Within ML-r2SCAN, MoW2Te2Se4 in P-6m2 (at 300 K) is found to have a lattice thermal diffusivity (D_lat) of 16.9 mm²/s.

Within ML-r2SCAN, lead metaniobate in R3m (at 300 K) is found to have a lattice thermal diffusivity (D_lat) of 0.56 mm²/s.

CaBa2As2 in Ibam (at 300 K) was studied in ML-r2SCAN+rVV10, where its lattice thermal diffusivity (D_lat) equals 0.98 mm²/s.

BaYCsTe3 in Cmcm (at 300 K) was studied in ML-r2SCAN+rVV10, where its lattice thermal diffusivity (D_lat) equals 1.06 mm²/s.

C3H4O2N2 in C2/c (at 300 K) was studied in ML-r2SCAN, where its lattice thermal diffusivity (D_lat) equals 1.97 mm²/s.

ordered Ba0.2Ca0.8S in I4/mmm (at 300 K) was studied in ML-r2SCAN+rVV10, where its lattice thermal diffusivity (D_lat) equals 3.63 mm²/s.

Within ML-r2SCAN, Zn7Sc4ZrN10 in R3 (at 300 K) is found to have a lattice thermal diffusivity (D_lat) of 2.41 mm²/s.

sodium cuprate(III) in Cmcm (at 300 K) was studied in ML-r2SCAN+U, where its lattice thermal diffusivity (D_lat) equals 3.87 mm²/s.

Within ML-r2SCAN+rVV10, BeCaBaAs2 in Cmc21 (at 300 K) is found to have a lattice thermal diffusivity (D_lat) of 2.03 mm²/s.

Ca2CdMg2S5 in I-4m2 (at 300 K) was studied in ML-r2SCAN+rVV10, where its lattice thermal diffusivity (D_lat) equals 3.00 mm²/s.

Within ML-r2SCAN, NaCaAs in Pnma (at 300 K) is found to have a lattice thermal diffusivity (D_lat) of 1.79 mm²/s.

Within ML-r2SCAN, GaMgTlF6 in Imma (at 300 K) is found to have a lattice thermal diffusivity (D_lat) of 0.53 mm²/s.

AlMoF6 in Fm-3m (at 300 K) was studied in ML-r2SCAN+U, where its lattice thermal diffusivity (D_lat) equals 5.0 mm²/s.

Within ML-r2SCAN, HfK2Ge2O7 in P-1 (at 300 K) is found to have a lattice thermal diffusivity (D_lat) of 0.94 mm²/s.

yttrium indium oxide in Cc (at 300 K) was studied in ML-r2SCAN+U, where its lattice thermal diffusivity (D_lat) equals 2.84 mm²/s.

Hf7Sr2S16 in R-3 (at 300 K) was studied in ML-r2SCAN, where its lattice thermal diffusivity (D_lat) equals 1.32 mm²/s.

Within ML-r2SCAN, InScAg2S4 in I-4 (at 300 K) is found to have a lattice thermal diffusivity (D_lat) of 0.41 mm²/s.

Within ML-r2SCAN+rVV10, SrMg4Te5 in R-3m (at 300 K) is found to have a lattice thermal diffusivity (D_lat) of 1.21 mm²/s.

AgCuP2O8 in C2/m (at 300 K) was studied in ML-r2SCAN, where its lattice thermal diffusivity (D_lat) equals 2.36 mm²/s.

Within ML-r2SCAN+rVV10, MgKPS4 in P42/mnm (at 300 K) is found to have a lattice thermal diffusivity (D_lat) of 0.71 mm²/s.

K8Ge7PbI8 in P21 (at 300 K) was studied in ML-r2SCAN+rVV10, where its lattice thermal diffusivity (D_lat) equals 0.280 mm²/s.

MnTe6O13 in R-3 (at 300 K) was studied in ML-r2SCAN+U, where its lattice thermal diffusivity (D_lat) equals 0.64 mm²/s.

rubidium fluoride in P21/m (at 300 K) was studied in ML-r2SCAN+rVV10, where its lattice thermal diffusivity (D_lat) equals 1.10 mm²/s.

Hg5Sn5Ag4Cu6Co5Te15 in P-1 (at 300 K) was studied in ML-r2SCAN+rVV10, where its lattice thermal diffusivity (D_lat) equals 0.377 mm²/s.